Output of a DFT surrogate

| crystal | symmetry | system | functional | remark | result |
|---|---|---|---|---|---|
| (112)-oriented PdK₂O₂ surface | No. 71 | - | ML-r²SCAN | - | γ_surf 0.7 J m-2 |
| (013)-oriented Al₄Y₂Sr₆O₁₅ surface | No. 13 | - | an ML model of the study of adsorption in HSE06+D4 (starting from r2SCAN's structures) | - | adsorption energy ΔE_F calculated with HSE06+D4 -1.2 eV |
| ZnAuMg | No. 166 | - | ML-r²SCAN | - | ΔE_f -0.4 eV per atom |
| CoTa2F12 | P-1 | - | ML-r2SCAN+U+rVV10 | - | m_e* 35 m₀ |
| Pt₃BaSi | No. 99 | - | an ML model of the bands' velocities (r2SCAN, with PBEsol's spin-orbit correction) | - | intraband plasma energy at the r2SCAN level 3.3 eV |
| NaHgBO3 | C2/m | (201) surface | ML-r²SCAN | - | γ_surf 0.3 J m-2 |
| U₂LiRb₃S₆ | No. 12 | - | ML-r²SCAN | - | m_e* 9 m₀ |
| Zn₇MgMo₃O₂₀S | No. 6 | - | ML-HSE06 | - | estimated band gap 4.7 eV |
| YSr₂S₃ | No. 164 | - | ML-r²SCAN | - | ΔE_f -2.4 eV per atom |
| Pt₃Sn (111) contact to BiOCl monolayer | - | - | ML-r2SCAN+rVV10 with HSE06 band edges | this method failed a lab check | n-type SBH 0.3 eV |
| Sb₂S₃ | No. 62 | N(Sb) | ML-r2SCAN+rVV10 with HSE06 band edges | further charges may be stable | (0/1-) CTL above the VBM 0.9 eV |
| Se-Te-Ge glass (30 at.% Te and 19 at.% Ge, balance Se) | - | - | ML-r2SCAN+rVV10 | a learned potential made the glass | per-atom formation energy -0.1 eV per atom |
| Ga₂BaGe₂O₈ | No. 14 | - | ML-HSE06 | - | estimated band gap 5.3 eV |
| NiSb on BeTe(001) | - | - | ML-r²SCAN | - | interface energy E_int 0.9 J m-2 |
| (211)-oriented Mo₃Si surface | No. 223 | - | ML-r²SCAN | - | γ_surf 2.9 J m-2 |
| Nb3Sb on Ga2AsP(001) | - | - | ML-r²SCAN | - | interface energy E_int 0.6 J m-2 |
| Fe15Hf16OsO48 | P1 | - | ML-r²SCAN | - | bulk modulus B_0 180 GPa |
| (101)-oriented Ga₂La₂PbNiO₈ surface | No. 4 | - | ML-r²SCAN | - | γ_surf 1.0 J m-2 |
| GaCd₂CuSe₄ | No. 121 | - | ML-r²SCAN | - | total (electronic + ionic) dielectric constant 11 |
| FeNi7 | Fm-3m | neutral Ni vacancy, Ni-rich | ML-r²SCAN | - | formation enthalpy 1.6 eV |
| ZrOs₂/ZnO (000-1) Schottky contact | - | - | ML-r2SCAN with HSE06 band edges | this method failed a lab check | n-type SBH 0.2 eV |
| NiSrSi | No. 198 | - | ML-r²SCAN | - | modulus of rigidity 33 GPa |
| amorphous Co51B38Mo11 | - | - | ML-r²SCAN | a learned potential made the glass | mass density 8.1 g/cm3 |
| Mg₈Mn₅ | No. 160 | Mg and Mn on each other's sites, charge: 0 | ML-r²SCAN | - | swap energy ΔE_swap for two nearby atoms 0.0 eV |
| TaN (100) contact to phosphorene monolayer | - | - | ML-r2SCAN+rVV10 | - | energy per unit area to separate the interface into unrelaxed slabs 3.0 J m-2 |
| Ge₂Sb₂Te₅ (0001)/Ba₂ZrO₄ (001) heterojunction | - | - | ML-r2SCAN+rVV10 with HSE06 band edges | - | hole barrier from the film into the substrate 0.8 eV |
| Na₃Ge₆Pb₃Br₂₀Cl | No. 8 | - | ML-r2SCAN+rVV10 | - | hole effective mass 0.8 m₀ |
| monolayer PtTe2 on Cd(0001) | - | - | ML-r2SCAN+rVV10 with HSE06 band edges | this method failed a lab check | n-type SBH 0.5 eV |
| Ga₄B₂Sb₆S₃ | No. 40 | - | ML-r2SCAN, quasi-harmonic to first order | - | direction-averaged linear expansion coefficient α_L(300 K) computed with the r2SCAN functional 7 ppm/K |
| PuFeF₆ | No. 148 | - | ML-r2SCAN+U and HSE06 | - | total (electronic + ionic) dielectric constant 8 |
| Rh₃LaO₆ | No. 63 | - | ML-HSE06 with spin-orbit coupling where it matters | - | m_e* 1.6 m₀ |
| hafnium calcium oxide glass (Hf₀.₅₇Ca₀.₄₃O₁.₅₇) | - | - | ML-r2SCAN+rVV10 | a learned potential made the glass | mass density 6.8 g/cm3 |